A fitted model's guesses (not first-principles results).

Crystal; Symmetry; System; Theory; Scalar surface stress ½ Tr f (positive if tensile) [N/m]
Mg3NH3; Pm-3m, cubic; (110) slab; ML-r²SCAN; 0.7
YAlSc; Cmcm; (130) surface; ML-r²SCAN; 1.1
intermetallic DyCoGa; Pnma, orthorhombic; (100) slab; ML-r²SCAN; 1.4
Rb; Fm-3m, cubic; (110) slab; ML-r²SCAN; 0.0
intermetallic In3Bi7; Im-3m, cubic; (211) slab; ML-r²SCAN; 0.5
SbRh2Se4; C2/m, monoclinic; (010) slab; ML-r²SCAN; 0.5
TaRhSn; Pnma; (210) surface; ML-r²SCAN; 2.8
NaSn2VO6; C2/c; (100) surface; ML-r2SCAN+U; -0.7